ML estimates (not first-principles results):

NiMnGeO5 in P-1
functional: ML-r2SCAN+U
remark: without LO-TO splitting
highest phonon wavenumber at q = 0 (without LO–TO splitting): 805 1/cm

interface of Ge0.5625Si0.4375 with Ge0.4375Si0.5625 (substrate: Si0.875Ge0.125(001))
functional: ML-HSE06 + SOC
remark: this method failed a lab check
Ev(Si0.4375Ge0.5625) - Ev(Si0.5625Ge0.4375): 0.14 eV